Neural-network predictions for possibly hypothetical materials:

Si0.82Sb0.18 glass was studied in an ML model of a learned potential, where its density equals 4.1 g/cm³.

Ge0.28S0.72 glass was studied in an ML model of a learned potential, where its density equals 2.3 g/cm³.

SiAlOxNy glass (Si:Al = 84:16, O:N = 63:37) was studied in an ML model of a learned potential, where its density equals 2.7 g/cm³.

Ga0.09Te0.06S0.85 glass was studied in an ML model of a learned potential, where its density equals 2.5 g/cm³.

Within an ML model of a learned potential, amorphous As42Sr36Ta22 oxide is found to have a density of 5.0 g/cm³.

Within an ML model of a learned potential, amorphous Al55As25Ti20 oxide is found to have a density of 3.4 g/cm³.

Within an ML model of a learned potential, Si0.76Y0.19Ta0.05O1.93 glass is found to have a density of 3.0 g/cm³.

Y0.6Si0.26Sc0.14O1.63 glass was studied in an ML model of a learned potential, where its density equals 4.4 g/cm³.

Within an ML model of a learned potential, amorphous Si0.88Ti0.12Ox is found to have a density of 2.2 g/cm³.

Mg0.46Y0.32La0.22O1.27 glass was studied in an ML model of a learned potential, where its density equals 4.6 g/cm³.

amorphous Ge39Si18S43 was studied in an ML model of a learned potential, where its density equals 2.9 g/cm³.

Within an ML model of a learned potential, Al0.48Si0.33Mg0.19O1.57 glass is found to have a density of 2.6 g/cm³.